Estimated by a model fitted to DFT

## Fm-3m VN(100) on I4/mcm Ir3Si(001)
surrogate r²SCAN+rVV10 results
work of separation: 2.78 J/m²

## hexagonal PtSn(10-11)/tetragonal titanium hydride (101) stack
surrogate r²SCAN+rVV10 results
work of separation: 1.95 J/m²

## rhodium(111) coating on divanadium carbide (110) (ζ-Fe2N type)
surrogate r²SCAN+rVV10 results
remark: this method has passed no lab check, and failed one on pairs that react
work of separation: 5.27 J/m²

## cubic potassium hexachloropalladate(IV) (100)/silica(001) (P41212) stack
surrogate r²SCAN+rVV10 results
work of separation: 1.24 J/m²

## Fm-3m HfN(100) on F-43m YPtSb(100)
surrogate r²SCAN+rVV10 results
remark: this method failed a lab check: work of separation
work of separation: 1.83 J/m²

## P-3m1 CaZn2P2(0001) on Fm-3m ThO2(111)
surrogate r²SCAN+rVV10 results
work of separation: 1.49 J/m²

## hexagonal titanium diboride (10-11)/cubic gallium antimonide (110) stack
surrogate r²SCAN+rVV10 results
remark: this method failed a lab check: work of separation
work of separation: 1.57 J/m²

## Fdd2 PtF4(110) on Fm-3m Li2O(111)
surrogate r²SCAN+rVV10 results
work of separation: 1.18 J/m²

## α-Ti3SiC2(0001)/cubic LuMg(111) stack
surrogate r²SCAN+rVV10 results
work of separation: 4.12 J/m²

## hexagonal niobium nitride (10-10)/orthorhombic strontium zirconate (001) stack
surrogate r²SCAN+rVV10 results
remark: this method failed a lab check: work of separation
work of separation: 1.26 J/m²

## Fd-3m Si(100) on P-43m Cu3TaSe4(100)
surrogate r²SCAN+rVV10 results
work of separation: 0.73 J/m²

## tetragonal NbRu(111)/rhombohedral barium hexafluoronickelate(IV) (11-20) stack
surrogate r²SCAN+rVV10 results
remark: this method failed a lab check: work of separation
work of separation: 3.58 J/m²

## Fd-3m HfMo2(110) on F-43m CdSe(110)
surrogate r²SCAN+rVV10 results
remark: this method failed a lab check: work of separation
work of separation: 2.33 J/m²

## body-centered cubic tungsten(100)/cubic cobalt(II,III) oxide (110) stack
surrogate r²SCAN+rVV10 results
remark: this method failed a lab check: work of separation
work of separation: 4.74 J/m²

## body-centered cubic molybdenum(100)/cubic LaMg2(111) stack
surrogate r²SCAN+rVV10 results
work of separation: 2.97 J/m²

## cubic lanthanum monotelluride (100)/body-centered cubic vanadium(110) stack
surrogate r²SCAN+rVV10 results
work of separation: 1.99 J/m²

## Pm-3m MgAg(111) on Pm-3m ScPd3(100)
surrogate r²SCAN+rVV10 results
work of separation: 2.94 J/m²

## Ni(001) on MoN-ended MoN(11−20) (δ-MoN structure)
surrogate r²SCAN+rVV10 results
remark: this method has passed no lab check, and failed one on pairs that react
work of separation: 3.78 J/m²

## body-centered cubic lithium(110)/rhombohedral IGZO(11-20) stack
surrogate r²SCAN+rVV10 results
remark: this method failed a lab check: work of separation
work of separation: 2.62 J/m²

## cubic YPd3(111)/cubic Laves phase MgCu2(110) stack
surrogate r²SCAN+rVV10 results
work of separation: 2.83 J/m²

## orthorhombic lead bromide (001)/cubic hafnium oxide (111) stack
surrogate r²SCAN+rVV10 results
work of separation: 0.37 J/m²

## P-3m1 Sm2O2Se(01-11) on P3121 Se(10-10)
surrogate r²SCAN+rVV10 results
work of separation: 0.36 J/m²

## cubic YZn(111)/rhombohedral antimony telluride (0001) stack
surrogate r²SCAN+rVV10 results
remark: this method failed a lab check: work of separation
work of separation: 2.61 J/m²

## hexagonal Ti2GaC(10-10)/tetragonal tantalum phosphide (101) stack
surrogate r²SCAN+rVV10 results
work of separation: 2.29 J/m²

## Fm-3m Na2Se(110) on R-3m AgInO2(01-12)
surrogate r²SCAN+rVV10 results
work of separation: 0.92 J/m²

## cubic antiperovskite Sr3BiN(110)/cubic lithium bromide (100) stack
surrogate r²SCAN+rVV10 results
work of separation: 0.39 J/m²

## osmium(0001) coating on Sc-terminated scandium diboride (11−21) (aluminium diboride type)
surrogate r²SCAN+rVV10 results
remark: this method has passed no lab check, and failed one on pairs that react
work of separation: 3.08 J/m²

## rhombohedral titanium(III) oxide (11-20)/body-centered cubic lithium(110) stack
surrogate r²SCAN+rVV10 results
work of separation: 1.38 J/m²

## hexagonal LiPd(10-10)/hexagonal neodymium(0001) stack
surrogate r²SCAN+rVV10 results
work of separation: 2.91 J/m²

## Cu(001) on PdSi(111) (MnP structure)
surrogate r²SCAN+rVV10 results
remark: this method has passed no lab check, and failed one on pairs that react
work of separation: 2.82 J/m²

## P63/mmc WB2(0001) on I4/mmm Hf3Te2(001)
surrogate r²SCAN+rVV10 results
work of separation: 1.88 J/m²

## cubic lanthanum monotelluride (100)/tetragonal diplatinum silicide (100) stack
surrogate r²SCAN+rVV10 results
work of separation: 2.11 J/m²